Surrogate-model predictions

film of PrHg(111) [Pm-3m] on B13C2(0001) [R-3m]; ML-predicted r2SCAN+rVV10; interface separation energy 3.56 J m-2